PtAuF6 (space group P-1)
functional: ML-HSE06
predicted band gap: 2.44 eV

AuScZrS4 (space group P1)
functional: ML-HSE06
predicted band gap: 1.30 eV

tetragonal Fr2CrBr4 (space group I4/mmm, No. 139)
functional: ML-HSE06
predicted band gap: 0.00 eV

rhombohedral CaMgSe2 (space group R-3m, No. 166)
functional: ML-HSE06
predicted band gap: 3.21 eV

orthorhombic BFeCdO4 (space group Cmcm, No. 63)
functional: ML-HSE06
predicted band gap: 3.44 eV

orthorhombic KBa2TcN4 (space group Pmmn, No. 59)
functional: ML-HSE06
predicted band gap: 2.55 eV

scheelite-type AgReO4
functional: an ML model of an optimally tuned hybrid with spin-orbit coupling
predicted band gap: 4.18 eV

monoclinic Ca3Ce2HfP6 (space group C2/m, No. 12)
functional: ML-HSE06
predicted band gap: 0.82 eV